Neural-network predictions for real and hypothetical materials (not calculations).

When a neutral P vacancy (V_P) in La2Pd3PtP4 [P-4m2] (phosphorus-rich environment) is calculated with ML-r2SCAN, the E_form is 1.15 eV.

When an amorphous SiO2–HfO2 dielectric stack incorporating a layer of Ti–Po–O with cation fractions of 75% Ti and 25% Po is calculated with ML-r2SCAN (remark: a learned potential made the glass; this method failed a lab check; the HfO2 is largely crystalline), the ΔVt is -0.568 V.

When a-Al2O3-BaO (molar ratio 37:63) is calculated with ML-r²SCAN+rVV10 (remark: a learned potential made the glass), the mass density (ρ) is 4.35 g/cm³.

When Tl2Pt3Ta2O12 [C2/m] (temperature: 300) is calculated with ML-r²SCAN+rVV10, the mean κ_lat at 300 K with no phonon–isotope scattering (r2SCAN phonon BTE) is 13.4 W/mK.

When amorphous C72Ti28 oxide is calculated with ML-r²SCAN+rVV10 (remark: a learned potential made the glass), the E_form is -2.45 eV/atom.

When the β-Al1.25Ga0.75O3/β-Al0.75In0.5Ga0.75O3 interface on β-Al0.25Ga1.75O3(010) is calculated with an ML model of a dielectric-dependent hybrid + SOC (remark: this method failed a lab check), the valence band offset ΔEv (positive if lower in the second layer) is -0.13 eV.

When Na3Gd(CO3)3 [Ama2] is calculated with ML-r²SCAN and HSE06, the high-frequency dielectric constant is 2.46.

When the (10-10) surface of YBi3Mn4O14 [R32] is calculated with ML-r2SCAN, the valence band maximum below the vacuum level is 5.66 eV.